Machine-learning estimates, not calculations

Calculations on migration of the Zn_C–Vac_C pair in 4H-carborundum [P6_3mc, no. 186] (2+ charge state) with surrogate r²SCAN yield a migration barrier of 4.31 eV.